Surrogate-model predictions

## rutile SnO₂, La_Sn–Be_Sn complex
surrogate HSE06 results
binding energy (positive if they attract) (Be_Sn(0) + La_Sn(-1) → Be_Sn–La_Sn(-1)): 1.45 eV

## zinc-blende GaSb (F-43m), Nb on Ga's site next to interstitial H
surrogate HSE06 results
binding energy (positive if they attract) (between neutral defects): 0.3 eV

## α-Al₂O₃, vanadium at an interstitial site paired with H at an interstitial site
ML-HSE06 results
remark: shallow levels aren't counted
transition level below conduction band (-1/-2): 0.16 eV

## wurtzite GaN (P6₃mc, hexagonal), V_Ga–V_Ga complex
ML-HSE06 results
remark: shallow levels aren't counted
transition level above valence band (+2/+1): 0.35 eV

## beta-Ga₂O₃, Zn_Ga–Mo_Ga complex
estimated HSE06 results
binding energy (positive if they attract) (Mo_Ga(+2) + Zn_Ga(-1) → Mo_Ga–Zn_Ga(+1)): 0.92 eV

## cuprite Cu₂O, Be interstitial migration, 2+ charge state
ML-predicted r²SCAN results
migration barrier: 0.67 eV

## monoclinic HfO2 (P21/c), Be on Hf's site next to interstitial vanadium (V, which isn't a vacancy)
ML-HSE06 results
binding energy (positive if they attract) (Be_Hf(-2) + vanadium_i(+3) → Be_Hf–vanadium_i(+1)): 3.43 eV

## HfSiO₄ (I4₁/amd, tetragonal), Cᵢ–Zr_Si complex
surrogate HSE06 results
binding energy (positive if they attract) (Zr_Si(0) + C_i(-2) → Zr_Si–C_i(-2)): 0.98 eV